Output of a DFT surrogate

With ML-r2SCAN meta-GGA, we obtain for RaCaGaAgS4 (Pbcm, orthorhombic) a Debye temp. (from avg. phonon frequency) of 327 K.

Calculations on In2BiAs (I-42d, tetragonal) with ML-r2SCAN+rVV10 yield a Debye temp. (from avg. phonon frequency) of 228 K.

With ML-r2SCAN meta-GGA, we obtain for LaCu4Sn2 (I4/mcm) a Debye temp. (from avg. phonon frequency) of 240 K.

With ML-r2SCAN meta-GGA, we obtain for RhBS3 (R-3c) a Debye temp. (from avg. phonon frequency) of 693 K.

With ML-r2SCAN+U, we obtain for MnScF6 (C2/c, monoclinic) a Debye temp. (from avg. phonon frequency) of 549 K.

With ML-r2SCAN+rVV10, we obtain for NbSe5 (C2, monoclinic) a Debye temp. (from avg. phonon frequency) of 298 K.

Calculations on Sr3Al33Fe6Ni3Pd2 (C2/m, monoclinic) with ML-r2SCAN meta-GGA yield a Debye temp. (from avg. phonon frequency) of 449 K.

Calculations on Mg3Ta2Ga18 (Fd-3m) with ML-r2SCAN meta-GGA yield a Debye temp. (from avg. phonon frequency) of 274 K.

With ML-r2SCAN meta-GGA, we obtain for Sb7Co6 (R-3m, rhombohedral) a Debye temp. (from avg. phonon frequency) of 305 K.

With ML-r2SCAN+rVV10, we obtain for RbCu3S2 (P-3m1, trigonal) a Debye temp. (from avg. phonon frequency) of 328 K.

Calculations on Mg2(BO3)F (Pnma, orthorhombic) with ML-r2SCAN meta-GGA yield a Debye temp. (from avg. phonon frequency) of 949 K.

With ML-r2SCAN meta-GGA, we obtain for RbPuNb3SbPd3O18 (Imma, orthorhombic) a Debye temp. (from avg. phonon frequency) of 695 K.

With ML-r2SCAN meta-GGA, we obtain for K5Gd3Lu2Fe5O15 (C2/m) a Debye temp. (from avg. phonon frequency) of 512 K.

With ML-r2SCAN meta-GGA, we obtain for SrCuSeO6 (P312, trigonal) a Debye temp. (from avg. phonon frequency) of 735 K.

Calculations on Cs2Al2Co5Pd5S4 (R3m) with ML-r2SCAN meta-GGA yield a Debye temp. (from avg. phonon frequency) of 357 K.

Calculations on CaAuSe4 (P2/c, monoclinic) with ML-r2SCAN meta-GGA yield a Debye temp. (from avg. phonon frequency) of 251 K.